# Predictions of a model fitted to DFT for materials that may not exist (not first-principles results)

C2H4LiN8O2 in P-1, #2 was studied in ML-r2SCAN+SOC, where its linear spin-splitting coefficient of the conduction band equals 0.000 eV Å.

AgCuF3 in P-1 was studied in ML-r2SCAN+SOC, where its linear spin-splitting coefficient of the conduction band equals 0.000 eV Å.

Within ML-r2SCAN+SOC, AlLiFr2P2 in Ibam, #72 is found to have a linear spin-splitting coefficient of the conduction band of 0.000 eV Å.

C4H10CuIN2 in C2/m, #12 was studied in ML-r2SCAN+SOC, where its linear spin-splitting coefficient of the conduction band equals 0.000 eV Å.

Sn2Ga2Se5 in C2/m, #12 was studied in ML-r2SCAN+SOC, where its linear spin-splitting coefficient of the conduction band equals 0.000 eV Å.

K2CdTiO4 in P2/m was studied in ML-r2SCAN+SOC, where its linear spin-splitting coefficient of the conduction band equals 0.000 eV Å.

Within ML-r2SCAN+SOC, Ba2CaF6 in Cmce is found to have a linear spin-splitting coefficient of the conduction band of 0.000 eV Å.

Ba4HfN4 in P-1 was studied in ML-r2SCAN+SOC, where its linear spin-splitting coefficient of the conduction band equals 0.000 eV Å.

Li4W5O17 in P-1 was studied in ML-r2SCAN+SOC, where its linear spin-splitting coefficient of the conduction band equals 0.000 eV Å.

Rb2Hf7Cu2OsO18 in P-1 was studied in ML-r2SCAN+SOC, where its linear spin-splitting coefficient of the conduction band equals 0.000 eV Å.

C13H14FCoN2 in P-1, #2 was studied in ML-r2SCAN+SOC, where its linear spin-splitting coefficient of the conduction band equals 0.000 eV Å.

C15H15BrN2O3 in P-1 was studied in ML-r2SCAN+SOC, where its linear spin-splitting coefficient of the conduction band equals 0.000 eV Å.

Within ML-r2SCAN+SOC, RhTbF6 in R-3m, #166 is found to have a linear spin-splitting coefficient of the conduction band of 0.000 eV Å.

BiCa2Ba2SI9 in C2/c, #15 was studied in ML-r2SCAN+SOC, where its linear spin-splitting coefficient of the conduction band equals 0.000 eV Å.

Cs2GeO3 in Fddd, #70 was studied in ML-r2SCAN+SOC, where its linear spin-splitting coefficient of the conduction band equals 0.000 eV Å.

Within ML-r2SCAN+SOC, CsSeO2F in P21/m, #11 is found to have a linear spin-splitting coefficient of the conduction band of 0.000 eV Å.

Ag3K2CsSb2 in R-3m, #166 was studied in ML-r2SCAN+SOC, where its linear spin-splitting coefficient of the conduction band equals 0.000 eV Å.

TiK2I6 in P-1, #2 was studied in ML-r2SCAN+SOC, where its linear spin-splitting coefficient of the conduction band equals 0.000 eV Å.

InScRb2Br6 in R-3, #148 was studied in ML-r2SCAN+SOC, where its linear spin-splitting coefficient of the conduction band equals 0.000 eV Å.

Dy6La3Te6N5 in P-1, #2 was studied in ML-r2SCAN+SOC, where its linear spin-splitting coefficient of the conduction band equals 0.000 eV Å.

Within ML-r2SCAN+SOC, C6H4F2Br6N2S2 in C2/c, #15 is found to have a linear spin-splitting coefficient of the conduction band of 0.000 eV Å.

InAgBr4 in Cmmm, #65 was studied in ML-r2SCAN+SOC, where its linear spin-splitting coefficient of the conduction band equals 0.000 eV Å.

Within ML-r2SCAN+SOC, ZnCe2Se4 in P-1, #2 is found to have a linear spin-splitting coefficient of the conduction band of 0.000 eV Å.

Within ML-r2SCAN+SOC, NaBiGeO4 in P21/m is found to have a linear spin-splitting coefficient of the conduction band of 0.000 eV Å.

CdAl2Ca5O9 in Cmmm, #65 was studied in ML-r2SCAN+SOC, where its linear spin-splitting coefficient of the conduction band equals 0.000 eV Å.

LaSn3Sb9Te4Ir4W2 in R3 was studied in ML-r2SCAN+SOC, where its linear spin-splitting coefficient of the conduction band equals 0.324 eV Å.

Be2Sr6BaSb6 in P-1, #2 was studied in ML-r2SCAN+SOC, where its linear spin-splitting coefficient of the conduction band equals 0.000 eV Å.

Within ML-r2SCAN+SOC, Hg3Ga2Hf6K8Se21 in Cmmm, #65 is found to have a linear spin-splitting coefficient of the conduction band of 0.000 eV Å.

Within ML-r2SCAN+SOC, CsSrHf6N9 in P312 is found to have a linear spin-splitting coefficient of the conduction band of 0.091 eV Å.

Sr4Ti2Ga3F25 in Pbca was studied in ML-r2SCAN+SOC, where its linear spin-splitting coefficient of the conduction band equals 0.000 eV Å.

Sn2Cu4Ge5S16 in P63/m, #176 was studied in ML-r2SCAN+SOC, where its linear spin-splitting coefficient of the conduction band equals 0.000 eV Å.